Gd2V2O7 (space group Fd-3m) by ML-r2SCAN+U → mdh* 8.5 m0
ordered Zn0.25Cd0.75S (space group C2) by ML-r2SCAN+rVV10 → mdh* 1.67 m0
CuVO(PO4)2 (space group Pnma) by ML-r2SCAN+U → mdh* 6.2 m0
CrFe2Co2MoO8 (space group P-1) by ML-r2SCAN+U → mdh* 6.7 m0
NaPbMnBr5 (space group C2/c) by ML-r2SCAN+U+rVV10 → mdh* 2.73 m0
MgNiTi2O6 (space group R3) by ML-r2SCAN+U → mdh* 15.0 m0
Ba2Pu2Zn2Fe7O19 (space group Cc) by ML-r2SCAN+U → mdh* 8.4 m0
Cr12O7F17 (space group P1) by ML-r2SCAN+U → mdh* 11.2 m0
YVWO6 (space group P-31c) by ML-r2SCAN+U → mdh* 9.6 m0
Cs5BaNi4F15 (space group P63/mmc) by ML-r2SCAN+U → mdh* 18.7 m0
K2RbCoV2O8 (space group P-3) by ML-r2SCAN+U → mdh* 13.2 m0
K2SrPbCl6 (space group P21/c) by ML-r2SCAN+rVV10 → mdh* 5.0 m0
RbTl2PuBr6 (space group P1) by ML-r2SCAN+rVV10 → mdh* 15.5 m0
C13H14I2 (space group P-1) by ML-r2SCAN+rVV10 → mdh* 6.3 m0
C18H12N2NiF2 (space group P21/c) by ML-r2SCAN+rVV10 → mdh* 8.7 m0
Al2VO4 (space group I-42d) by ML-r2SCAN+U → mdh* 16.8 m0
CsNaNdNbO5 (space group P4/nmm) by ML-r²SCAN → mdh* 4.9 m0
Tl2U3O8(BrO3)4 (space group P-1) by ML-r²SCAN → mdh* 7.3 m0
B2O3 (diboron trioxide) (space group Pnnm) by ML-r²SCAN → mdh* 6.3 m0
CsBiGeS4 (space group R3m) by ML-r2SCAN+rVV10 → mdh* 5.7 m0
Al4GaCu4AgP6S22 (space group C2/c) by ML-r2SCAN+rVV10 → mdh* 4.1 m0
K2MgBr4 (space group I4/mmm) by ML-r2SCAN+rVV10 → mdh* 5.9 m0
CsBi(CO3)2 (space group C2/c) by ML-r²SCAN → mdh* 10.4 m0
In6Hg3Te4Se8 (space group I-4) by ML-r2SCAN+rVV10 → mdh* 1.55 m0
KNaDyNbO5 (space group P-1) by ML-r²SCAN → mdh* 6.4 m0
CsZnScF6 (space group Imma) by ML-r²SCAN → mdh* 4.1 m0
In7As2Se13 (space group R32) by ML-r2SCAN+rVV10 → mdh* 6.6 m0
C11H18BIO5 (space group P21) by ML-r2SCAN+rVV10 → mdh* 10.0 m0
CaHgBi2P2O10 (space group P1) by ML-r²SCAN → mdh* 4.0 m0
C14H12BrClN2O4 (space group P21) by ML-r2SCAN+rVV10 → mdh* 9.6 m0
PtTe2I2 (space group Pbam) by ML-r2SCAN+rVV10 → mdh* 1.43 m0
Sr3CrCd2SiS7 (space group Pna21) by ML-r²SCAN → mdh* 6.9 m0